B2H6C5N2O5 (No. 43) by ML-r²SCAN+rVV10 -> estimated band gap 3.90 eV
Co3Cu3AsP (No. 99) by ML-hybrid DFT (HSE06) -> estimated band gap 0.00 eV
Pt2MnAg (Pmmn), (101) surface by ML-DFT (r2SCAN) -> work function 4.50 eV
CaYSbF8 (No. 2) by ML-r²SCAN+U and HSE06 -> electronic permittivity 2.39
NdSe4B4 (No. 166) by ML-DFT (r2SCAN) -> bulk modulus 36.0 GPa
Ni3Ga2TiO8(10-14) surface (No. 166) by ML-DFT (r2SCAN) -> ionization potential 5.72 eV
Ga3AlO6 (No. 2), Si at the Ga position (SiGa) by ML-r²SCAN with HSE06 band edges (remark: further charges may be stable) -> transition level above valence band (+1/0) 4.65 eV
Pr3Al6GaGe2Au7 (No. 82) by ML-DFT (r2SCAN) -> bulk modulus 103 GPa